Machine-learning estimates for real and hypothetical materials

crystal & space group & system & method & remark & result \\
\hline
amorphous 37.9Ta2O5-37.2SiO2-24.8BaO (mol%) & - & - & ML-r²SCAN+rVV10 & a learned potential made the glass & density 5.99 g/cm³ \\
a-HfSiO4 covered by Lu & - & - & ML-DFT-r2SCAN & a learned potential made the glass & unrelaxed work of separation 3.72 J/m² \\
β-AlGaO3/β-Al0.25In0.25Ga1.5O3 on β-Al0.5In0.5GaO3(−201) & - & - & an ML model of a dielectric-dependent hybrid with spin–orbit coupling & this method failed a lab check & hole barrier from the first layer into the second -0.20 eV \\
hexagonal Zr (10-10) on top of cubic Li3Sb (110), lattice match 2 & - & - & ML-r²SCAN+rVV10 with HSE06 band edges & this method failed a lab check & electron barrier 0.26 eV \\
Sr2LaGa2Ir7 & I4/mmm, tetragonal & - & ML-DFT-HSE06 & - & estimated band gap 0.00 eV \\
PdAg15 & P-6m2, hexagonal & (10-12) facet & ML-r²SCAN+rVV10 & - & work function 4.37 eV \\
3C-Ag & - & Cu in dilute solid solution & ML-DFT-r2SCAN & - & heat of solution from its element 0.42 eV \\
NaNdTe2 & Fd-3m, cubic & - & ML-DFT-HSE06 & - & electronic permittivity 6.65 \\